Estimates for ideal, clean interfaces

crystal; method; remark; result
Ta(110) on C(110) (diamond structure); ML-predicted r2SCAN+rVV10; this method failed its lab check; interfacial cleavage energy 6.03 J m⁻²
Re(0001) on Ti2N(110) (anti-rutile structure); ML-predicted r2SCAN+rVV10; this method has passed no lab check, and failed one on pairs that react; interfacial cleavage energy 3.8 J m⁻²
orthorhombic Sr3As4(110)/tetragonal Ga2Te5(121) junction; ML-predicted r2SCAN+rVV10; -; work of separation (WoS) 0.7 J m⁻²
rhombohedral Al2O3(0001)/rhombohedral RbLuS2(0001) junction; ML-predicted r2SCAN+rVV10; -; work of separation (WoS) 0.49 J m⁻²
orthorhombic MgB4(001)/orthorhombic BiInO3(100) junction; ML-predicted r2SCAN+rVV10; -; work of separation (WoS) 3.08 J m⁻²
Pnma Ru2Si(001) on Pnma NiGe(101); ML-predicted r2SCAN+rVV10; -; work of separation (WoS) 3.45 J m⁻²
tetragonal MoSi2(001)/cubic Sc3InN(100) junction; ML-predicted r2SCAN+rVV10; -; work of separation (WoS) 3.67 J m⁻²
hexagonal Pt2Ge(11-21)/trigonal Er2O2Se(01-11) junction; ML-predicted r2SCAN+rVV10; this method failed a lab check: work of separation; work of separation (WoS) 1.3 J m⁻²